Approximate values: calculated results with some random noise added.

In approximate PBE0, the pairing energy (Ti_Hf^0 + V_O^+ -> (Ti_Hf–V_O)^+, positive means attraction) associated with an O monovacancy complexed with a substitutional Ti impurity at the Hf site in monoclinic HfO2 is 1.33 eV.
The short answer is that the approximate HSE06 hybrid DFT pairing energy (Fermi level at the host's own trapped hole's level, positive means attraction) for Cl on O's site next to Mg on Zr's site in monoclinic ZrO2 (P21/c) (remark: the host may rearrange around Cl_O(+3); the host may rearrange around Mg_Zr(+2)) is 1.06 eV.
For the pairing energy (E_F = E_v + E_g/2, positive means attraction) of an O interstitial complexed with a substitutional Ga impurity at the Si site in 4H-CSi (P6_3mc, no. 186), approximate HSE06 hybrid DFT yields -0.4 eV.
Result for C on O's site next to La on Al's site in alpha-Al2O3 (R-3c), approximate PBE0 level, pairing energy (C_O^0 + La_Al^0 -> (C_O–La_Al)^0, positive means attraction): about 0.77 eV.
With the approximate HSE06 hybrid DFT functional, the pairing energy (n-type limit, E_F = E_c, positive means attraction) for a substitutional P impurity at the Si site complexed with a substitutional Ge impurity at the Si site in 4H-CSi works out to 0.1 eV.
For C on O's site next to interstitial H in HfZrO4 (Pc, an ordered alloy), the pairing energy (C_O^2+ + H_i^+ -> (C_O–H_i)^3+, positive means attraction) expected from approximate HSE06 hybrid DFT is 0.77 eV.
Entry for the O self-interstitial complexed with a H interstitial in monoclinic O2Zr (P2_1/c, no. 14): approximate r2SCAN meta-GGA pairing energy (H_i^+ + O_i^2- -> (H_i–O_i)^-, positive means attraction) = about 0.72 eV.
Modelling a Hf monovacancy complexed with a substitutional F impurity at the O site in o-HfO2 (Pca2_1, no. 29) (remark: F_O–v_Hf(+1) can rearrange into a lower defect; the host may rearrange around F_O–v_Hf(+1); F_O–v_Hf can rearrange into a lower defect; v_Hf(0) can rearrange into a lower defect; the host may rearrange around v_Hf(0); v_Hf can rearrange into a lower defect) with approximate r2SCAN meta-GGA, one finds that the pairing energy (F_O^+ + V_Hf^0 -> (F_O–V_Hf)^+, positive means attraction) is about 0.4 eV.
Based on approximate HSE06 hybrid DFT, the pairing energy (C_O^4+ + H_i^+ -> (C_O–H_i)^5+, positive means attraction) for a H interstitial complexed with a substitutional C impurity at the O site in ferroelectric orthorhombic HfO2 (remark: C_O–H_i(+5) may not be converged; the host may rearrange around C_O(+4)) is estimated at about -0.15 eV.
Estimated pairing energy (Fermi level at the host's own trapped hole's level, positive means attraction) for a H interstitial complexed with the F self-interstitial in α-CaF2 (remark: the host may rearrange around F_i(+1)) (approximate HSE06 hybrid DFT): -0.37 eV.
With approximate PBE0, the pairing energy (Fe_Ga^0 + S_O^0 -> (Fe_Ga–S_O)^0, positive means attraction) for Fe on Ga's site next to S on O's site in beta-Ga2O3 (C2/m) is -0.4 eV.
Method: approximate PBE0; property: pairing energy (Y_Hf^- + Y_Zr^- -> (Y_Hf–Y_Zr)^2-, positive means attraction); structure: a substitutional Y impurity at the Zr site complexed with a substitutional Y impurity at the Hf site in monoclinic ordered Hf0.5Zr0.5O2 (Pc, no. 7, long-range-ordered alloy); value: about -0.43 eV.
The value we adopt for the approximate HSE06 hybrid DFT pairing energy (E_F = E_v + E_g/2, positive means attraction) of a C-on-Si antisite defect complexed with a substitutional Al impurity at the Si site in zinc-blende CSi is 0.15 eV.
The value we adopt for the approximate HSE06 hybrid DFT pairing energy (E_F = E_v + E_g/2, positive means attraction) of a substitutional Zn impurity at the Ga site complexed with a substitutional Cu impurity at the Ga site in cubic AsGa is about -0.19 eV.
